Learned estimates of DFT results for possibly hypothetical materials

BaAl2P2 in P2_1/c by ML-r²SCAN+rVV10 -> electron density of states mass 1.7 m_e
C8H6N2O4 in C222_1 by ML-r²SCAN+rVV10 -> electron density of states mass 7 m_e
AuInSiTe4 in C2 by ML-DFT-r2SCAN -> electron density of states mass 0.6 m_e
Ge28H34CoS4O12 in P-1 by ML-r²SCAN+rVV10 -> electron density of states mass 5 m_e
La2Np2Te7 in Cm by ML-DFT-r2SCAN -> electron density of states mass 2.4 m_e
MgSe2O6F2 in P-3 by ML-r²SCAN+rVV10 -> electron density of states mass 0.7 m_e
SbPCl2O4 in P1 by ML-DFT-r2SCAN -> electron density of states mass 1.2 m_e
Nb3TeCl7 in P-3m1 by ML-r²SCAN+rVV10 -> electron density of states mass 6 m_e
ZnHgY4Se8 in P-4 by ML-r²SCAN+rVV10 -> electron density of states mass 0.3 m_e
Ga2Te2Se in Cc by ML-r²SCAN+rVV10 -> electron density of states mass 0.4 m_e
Cs2Cu2MnCl6 in C2/m by ML-r²SCAN+U+rVV10 -> electron density of states mass 0.5 m_e
Bi3ScSe6 in P-62m by ML-r²SCAN+rVV10 -> electron density of states mass 0.7 m_e
C16H12FBrO2S in P-1 by ML-r²SCAN+rVV10 -> electron density of states mass 7 m_e
C16H12CuCl4O4 in R3m by ML-r²SCAN+rVV10 -> electron density of states mass 12 m_e
CaAgF6 in C2/m by ML-DFT-r2SCAN -> electron density of states mass 8 m_e
Li2MnSe3 in C2/m by ML-DFT-r2SCAN -> electron density of states mass 2.0 m_e
Na2NpF8 in I4/mmm by ML-DFT-r2SCAN -> electron density of states mass 22 m_e
SrLi3ReMoN5 in P212121 by ML-DFT-r2SCAN -> electron density of states mass 4 m_e
H5Pt5I3Cl2O30 in P2_1/m by ML-DFT-r2SCAN -> electron density of states mass 3 m_e
SnGe2O6 in P-31m by ML-DFT-r2SCAN -> electron density of states mass 0.22 m_e
K6U5V2O23 in P-3m1 by ML-DFT-r2SCAN -> electron density of states mass 22 m_e
Cs2AuBi in P2_1/m by ML-DFT-r2SCAN -> electron density of states mass 0.5 m_e
NaMg2InS4 in I-42m by ML-r²SCAN+rVV10 -> electron density of states mass 0.3 m_e
RbBaBr2F in P4/mmm by ML-r²SCAN+rVV10 -> electron density of states mass 0.4 m_e